ML-r2SCAN with HSE06 band edges predicts that a Sb substitutional on S (Sb_S) in InPS4 (I-4, #82) (remark: further charges may be stable) has a (-/0) charge transition level above the VBM of 2.0 eV.